{"formula": "Sr2Ca5CdSb4As", "sg": "P21/m", "xc": "ML-HSE06", "predicted band gap [eV]": 0.08}
{"formula": "triclinic C28H32N2Si2(12-1) slab", "sg": "No. 2", "case": "from the bulk band edges", "xc": "ML-HSE06", "ionization potential [eV]": 5.44}
{"formula": "Al", "sg": "Fm-3m", "case": "dilute Ni solute", "xc": "ML-r²SCAN", "solution enthalpy referenced to the pure solute element [eV]": -0.92}
{"formula": "Mo3Lu on amorphous ZrO2 with 2 O/nm² between them", "xc": "ML-r²SCAN", "remark": "a learned potential made the glass", "W_sep (unrelaxed) [J/m2]": 3.90}
{"formula": "a-Hf0.78Ti0.15Zr0.07O2", "xc": "ML-r²SCAN", "remark": "a learned potential made the glass", "zero-frequency dielectric constant": 20.7}
{"formula": "ZrH2(101) (I4/mmm) on top of SnO2(100) (P4_2/mnm)", "xc": "ML-r2SCAN+rVV10", "remark": "this method failed a lab check", "interfacial work of separation [J/m2]": 2.83}
{"formula": "orthorhombic BePtBr6", "sg": "No. 20", "case": "hydrogen at an interstitial site (H_i)", "xc": "an ML model of the study of a defect (r2SCAN, against HSE06's band edges, with one trapped carrier's self-interaction removed)", "remark": "further charges may be stable", "defect formation enthalpy at mid-gap EF under the growth conditions most favourable to the defect [eV]": 1.15}
{"formula": "orthorhombic Hf3Si3BW3", "sg": "No. 63", "case": "neutral silicon vacancy defect (v_Si), Si-rich", "xc": "ML-r²SCAN", "formation enthalpy [eV]": 2.89}
{"formula": "monoclinic PbBiF7", "sg": "No. 11", "case": "substitutional titanium impurity at the bismuth site (Ti_Bi)", "xc": "ML-DD-RSH-CAM", "remark": "further charges may be stable", "transition level ε(+/0) measured from the VBM [eV]": 3.61}
{"formula": "monolayer SnSe2 on Pb(100)", "xc": "ML-r2SCAN+rVV10", "Wad (unrelaxed) [J/m2]": 0.65}
{"formula": "Th(100) (Fm-3m) on top of Ca2Ga2O5(010) (Ima2)", "xc": "ML-r2SCAN+rVV10", "remark": "this method failed a lab check", "interfacial work of separation [J/m2]": 2.67}
{"formula": "CaY2Au4Al", "sg": "R-3m", "case": "(10-14) surface", "xc": "ML-r2SCAN+rVV10", "surface energy γ [J/m2]": 1.15}